Estimates for ideal, clean interfaces

estimated r2SCAN+rVV10 predicts that Pm-3n W(100) on Pm-3m Ni3Si(100) has a W$_{sep}$ of 6.2 J/m2.

estimated r2SCAN+rVV10 gives KLaO$_2$(0001) covered by V$_3$Ge(110) (remark: this method failed a lab check: work of separation) a W$_{sep}$ of 0.6 J/m2.

estimated r2SCAN+rVV10 predicts that a V(110) coating on LaScO$_3$(010) (remark: this method failed a lab check: a work of adhesion's change between two substrates) has a W$_{sep}$ of 2.2 J/m2.

estimated r2SCAN+rVV10 predicts that NdAlO$_3$(10$\bar{1}$4) covered by SrMg(110) (remark: this method failed a lab check: work of separation) has a W$_{sep}$ of 1.3 J/m2.

estimated r2SCAN+rVV10 gives Ba$_2$NF(10$\bar{1}$4) covered by PaAs(100) (remark: this method failed a lab check: work of separation) a W$_{sep}$ of 1.9 J/m2.

estimated r2SCAN+rVV10 predicts that P4/mmm Sr2Nb5O9(001) on Fm-3m PbSe(100) (remark: this method failed a lab check: work of separation) has a W$_{sep}$ of 1.2 J/m2.

estimated r2SCAN+rVV10 gives monoclinic MoTe$_2$(001) covered by Pt$_2$Ge$_3$(100) a W$_{sep}$ of 1.6 J/m2.

estimated r2SCAN+rVV10 predicts that rhombohedral barium hexafluorostannate (11-20) deposited on cubic cesium auride (110) has a W$_{sep}$ of 0.4 J/m2.